Calculated results with some random noise added

wurtzite GaN, oxygen on the nitrogen site beside cadmium on the gallium site by approximate HSE06 → Fermi-level-dependent binding energy at the conduction band's bottom 0.65 eV
monoclinic ZrO2 (P21/c), F at an O site next to a Sc atom occupying a Zr site by approximate HSE06 → energy gain upon F_O(+1) + Sc_Zr(0) → F_O–Sc_Zr(+1) 0 eV
hexagonal La2O3, Ge atom occupying a La site next to Zr on the La site by approximate HSE06 → reaction energy gain for Ge_La(-3) + Zr_La(+1) → Ge_La–Zr_La(-2) 1.3 eV
4H-SiC, complex of C replacing a Si atom and substitutional O on the C sublattice by approximate HSE06 → reaction energy gain for C_Si(0) + O_C(+1) → C_Si–O_C(+1) 2.32 eV
α-Al2O3, magnesium in place of one aluminum atom next to a vacant aluminum site by approximate HSE06 (remark: Mg_Al–v_Al can rearrange into a lower defect; v_Al can rearrange into a lower defect) → binding energy (positive if they attract) (Mg_Al(-1) + v_Al(0) → Mg_Al–v_Al(-1)) 0.31 eV
bulk 2H-WSe2, Cl substituting for Se directly beside Cl at a site normally held by Se by approximate HSE06 → Fermi-level-dependent binding energy at the conduction band's bottom 0.29 eV
beta-Si3N4 (P63/m), oxygen atom occupying a nitrogen site beside a Hf_Si substitution by approximate HSE06 → complex binding energy, Hf_Si(0) + O_N(+1) → Hf_Si–O_N(+1) 0.24 eV
bulk 2H-MoS2, Mo vacancy directly beside Ti on the Mo sublattice by approximate HSE06 → neutral binding energy 0.71 eV
α-quartz SiO2 (P3221), P occupying one Si site directly beside P at a site normally held by Si by approximate HSE06 → equilibrium binding energy at mid-gap -1.66 eV
rhombohedral LaAlO3 (R-3c), 1NN complex of substitutional Si on the Al site with the H interstitial by approximate HSE06 (remark: Si_Al–H_i(+2) is lower with its parts further apart) → binding energy (Fermi level at mid-gap) 0.17 eV
β-Ga2O3, Li on Ga's site next to Zr on Ga's site by approximate HSE06 → binding energy (positive if they attract) (Fermi level at mid-gap) 1.67 eV
HfZrO4 (Pc), Al on Zr's site next to Y on Hf's site, an ordered alloy by approximate HSE06 (remark: the host may rearrange around Al_Zr–Y_Hf(+1); the host may rearrange around Al_Zr(+1)) → energy released by the reaction Al_Zr(+1) + Y_Hf(0) → Al_Zr–Y_Hf(+1) 1.18 eV